Estimates for ideal, clean interfaces

{"compound": "film of cubic Cr3Si(110) on trigonal IrGe4(0001)", "method": "ML-estimated r²SCAN+rVV10", "work of separation [J m-2]": 4.42}